{"compound": "PaZn₂O₃N", "space_group": "Immm", "method": "ML-r2SCAN", "cohesive energy (E_coh) [eV per atom]": 5.33}
{"compound": "Zn₄MnMg₃Se₆S₂", "space_group": "Cc", "method": "ML-r2SCAN", "birefringence Δn": 0.016}
{"compound": "TmCuB5O10", "space_group": "Ibam", "method": "ML-r2SCAN", "hole effective mass along [001] [m0]": 8.3}
{"compound": "GaTiSbGe", "space_group": "P4/mmm", "method": "ML-r2SCAN", "speed of sound (transverse waves) [km s⁻¹]": 2.68}
{"compound": "IrNi₃O₅", "space_group": "Ama2", "method": "ML-r2SCAN+U", "hole density-of-states effective mass [m0]": 3.9}
{"compound": "RhPd₃Cu₃In", "space_group": "P4₁22", "method": "ML-r2SCAN", "worst-axis resistivity scaling figure of merit ρ_0 × λ [×10⁻¹⁶ Ω m²]": 17.1}
{"compound": "PdMoF5", "space_group": "C2/c", "method": "ML-r2SCAN+U", "slope of ln(magnetic moment) vs. ln(volume)": 0.04}
{"compound": "In₂SiI₂", "space_group": "P-3m1", "method": "ML-r2SCAN+rVV10 shifted to the HSE06 gap", "predicted offset of the absorption onset above the band gap [eV]": 0.264}